| compound | theory | remark | work of separation W_sep [J m⁻²] |
|---|---|---|---|
| cubic Ti3AlN (110) on top of cubic K2Se (110) | ML-r2SCAN+rVV10 | this method failed a lab check | 1.3 |
| tetragonal TeO2 (110) on top of orthorhombic Cu2HgSiS4 (010) | ML-r2SCAN+rVV10 | this method failed a lab check | 0.4 |
| cubic Na (110) on top of orthorhombic Nb5B6 (010), coincidence cell 2 | ML-r2SCAN+rVV10 | this method failed a lab check | 1.3 |
| tetragonal FeNi (101) on top of W (110) [Im-3m] | ML-r2SCAN+rVV10 | this method failed a lab check | 5.4 |
| tetragonal CoPt (100) on top of tetragonal BaTiO3 (110) | ML-r2SCAN+rVV10 | this method failed a lab check | 1.7 |
| cubic Pd (100) on top of cubic SnF3 (100) | ML-r2SCAN+rVV10 | this method failed a lab check | 0.6 |
| C2/m CuAl(11-2) on P42/nmc SnO2(100) | ML-r2SCAN+rVV10 | this method failed a lab check | 2.5 |
| trigonal ThCu2P2 (0001) on top of W (110) [Im-3m] | ML-r2SCAN+rVV10 | this method failed a lab check | 2.9 |
| cubic K2PdCl6 (100) on top of tetragonal TbPO4 (100) | ML-r2SCAN+rVV10 | this method failed a lab check | 0.3 |
| cubic Ni3Si (100) on top of monoclinic Pd7Se2 (001) | ML-r2SCAN+rVV10 | this method failed a lab check | 3.6 |
| rhombohedral SmSI (0001) on top of orthorhombic CsS (010), coincidence cell 2 | ML-r2SCAN+rVV10 | this method failed a lab check | 0.2 |
| Pnma Cr3C(001) on Ia-3 Pr2O3(100) | ML-r2SCAN+rVV10 | this method failed a lab check | 2.1 |
| cubic Pt (110) on top of rhombohedral LaCuO3 (11-20), coincidence cell 2 | ML-r2SCAN+rVV10 | this method failed a lab check | 2.3 |
| trigonal MgAl2C2 (0001) on top of cubic ZnTe (110) | ML-r2SCAN+rVV10 | this method failed a lab check | 0.4 |
| trigonal CaMg2Bi2 (0001) on top of cubic Au (111) | ML-r2SCAN+rVV10 | this method failed a lab check | 1.5 |
| cubic LiZnP (110) on top of tetragonal Ca3BN3 (110) | ML-r2SCAN+rVV10 | this method failed a lab check | 1.0 |